I-42d ZnSnAs2(110) on Fm-3m Ba2MgWO6(110) | ML-r2SCAN+rVV10 with HSE06 band edges | valence offset (film less substrate) 3.28 eV
NaTl₂InCl₄ (P2/m, no. 10) | ML-r2SCAN+rVV10 | energy of formation -1.32 eV/atom